Surrogate-model predictions

Crystal  Method  Remark  Result
Sc3InN (100)/Al4C3 (0001) interface  estimated r2SCAN+rVV10  this method failed a lab check: work of separation  ideal work of separation (W_sep) 1.51 J m-2
HfC (100)/KAlF4 (001) interface  estimated r2SCAN+rVV10  this method failed a lab check: work of separation  ideal work of separation (W_sep) 0.22 J m-2
Nb3B4 (001)/Ta2B (211) interface  estimated r2SCAN+rVV10  -  ideal work of separation (W_sep) 5.05 J m-2
Mo3B2 (110)/ZnCN2 (110) interface  estimated r2SCAN+rVV10  this method failed a lab check: work of separation  ideal work of separation (W_sep) 1.5 J m-2
NbPd3 (101)/BaAgP (0001) interface  estimated r2SCAN+rVV10  this method failed a lab check: work of separation  ideal work of separation (W_sep) 1.22 J m-2
PtCoO2 (0001)/CuS2 (110) interface  estimated r2SCAN+rVV10  -  ideal work of separation (W_sep) 3.52 J m-2
CaCl2 (010)/LaCuOSe (101) interface  estimated r2SCAN+rVV10  -  ideal work of separation (W_sep) 0.85 J m-2
Cd (0001) coating on YAlO3 (010)  estimated r2SCAN+rVV10  this method failed a lab check: a work of adhesion's change between two substrates  separation work 1.21 J m-2
Ti2O3 (0001)/Cu (100) interface  estimated r2SCAN+rVV10  -  ideal work of separation (W_sep) 2.01 J m-2
hexagonal NbN (10-11)/TiAl (101) interface  estimated r2SCAN+rVV10  -  ideal work of separation (W_sep) 3.55 J m-2
Os (10-11)/ScGe (001) interface  estimated r2SCAN+rVV10  -  ideal work of separation (W_sep) 4.03 J m-2
Sn (110)/ScSi (010) interface  estimated r2SCAN+rVV10  -  ideal work of separation (W_sep) 1.61 J m-2
YGa2 (11-20)/Al (111) interface  estimated r2SCAN+rVV10  -  ideal work of separation (W_sep) 1.99 J m-2
TiRu (111)/PtAl (111) interface  estimated r2SCAN+rVV10  -  ideal work of separation (W_sep) 4.17 J m-2
Os (0001) coating on SrO-ended SrTiO3 (001)  estimated r2SCAN+rVV10  this method failed a lab check: a work of adhesion's change between two substrates  separation work 0.78 J m-2
Cs (110)/HfSiS (001) interface  estimated r2SCAN+rVV10  -  ideal work of separation (W_sep) 0.59 J m-2
LaGaO3 (110)/WS2 (0001) interface  estimated r2SCAN+rVV10  -  ideal work of separation (W_sep) 0.35 J m-2
ZnSe (100)/LiAlSi (110) interface  estimated r2SCAN+rVV10  -  ideal work of separation (W_sep) 0.92 J m-2
ThCl4 (100)/K2SO4 (001) interface  estimated r2SCAN+rVV10  -  ideal work of separation (W_sep) 0.18 J m-2
Zr2Ni (110)/Nb2AlC (0001) interface  estimated r2SCAN+rVV10  -  ideal work of separation (W_sep) 4.37 J m-2
hexagonal NbN (10-10)/Nb2C (201) interface  estimated r2SCAN+rVV10  -  ideal work of separation (W_sep) 3.93 J m-2
Ta3S2 (010)/CaPdF6 (01-12) interface  estimated r2SCAN+rVV10  this method failed a lab check: work of separation  ideal work of separation (W_sep) 0.53 J m-2
Sr2PdO3 (001)/RbNdSe2 (10-14) interface  estimated r2SCAN+rVV10  -  ideal work of separation (W_sep) 0.57 J m-2
Ta2N (10-10)/TeO2 (100) interface  estimated r2SCAN+rVV10  this method failed a lab check: work of separation  ideal work of separation (W_sep) 3.75 J m-2
I4/mcm CuAl2(110) on F-43m CdS(111)A  estimated r2SCAN+rVV10  this method failed a lab check: work of separation  ideal work of separation (W_sep) 1.12 J m-2
Fd-3m YIr2(100) on Pnma CaSnO3(100)  estimated r2SCAN+rVV10  this method failed a lab check: work of separation  ideal work of separation (W_sep) 2.34 J m-2
PbTi3O7 (101)/RbLaO2 (0001) interface  estimated r2SCAN+rVV10  -  ideal work of separation (W_sep) 0.35 J m-2
TaNi3 (010)/YNi2 (111) interface  estimated r2SCAN+rVV10  -  ideal work of separation (W_sep) 4.41 J m-2
Cu3Au (111) coating on corundum-structured Ga2O3 (0001)  estimated r2SCAN+rVV10  this method failed a lab check: a work of adhesion's change between two substrates  separation work 1.44 J m-2
NdPt2 (110)/BaSe (100) interface  estimated r2SCAN+rVV10  this method failed a lab check: work of separation  ideal work of separation (W_sep) 1.11 J m-2
Im-3m Ta(100) on I4/m Nb4N5(001)  estimated r2SCAN+rVV10  -  ideal work of separation (W_sep) 3.71 J m-2
K2PdCl4 (001)/K2PdCl6 (100) interface  estimated r2SCAN+rVV10  -  ideal work of separation (W_sep) 0.64 J m-2